calcium magnesium silicide (No. 129), (0 0 1) surface / ML-BEEF-vdW, on RPBE's structures / CO adsorption energy (BEEF-vdW): -0.5 eV